Values estimated by a neural network for known or invented materials (not calculations):

LaZn2Ir3 (P6/mmm) by ML-DFT-r2SCAN → predicted bandgap 0.0 eV
Cu5H15C3N7O2 (P2) by ML-DFT-HSE06 → predicted bandgap 2.5 eV
1L-InSe on a CoSi2(110) electrode by ML-r2SCAN+rVV10 with HSE06 band edges (remark: this method failed a lab check) → n-type Schottky barrier height 0.5 eV
Be2Y4CaGe4O17 (C2/c) by ML-DFT-r2SCAN → static dielectric constant 12
Mg3Rh2H12 (R3m) by ML-DFT-r2SCAN → modulus of rigidity 29 GPa
Ga2FeMn (Pmmm), (0 1 0) surface plane by ML-DFT-r2SCAN → E_vac − EF 4.4 eV
Cu4TiSb4 (I-42m), Cu and Ti on each other's sites, charge: 0 by ML-DFT-r2SCAN → site-exchange energy for two neighboring atoms 1.2 eV
CdTl3YRbI9Br6 (Cm) by ML-r2SCAN+rVV10 → effective mass (holes) 1.4 m0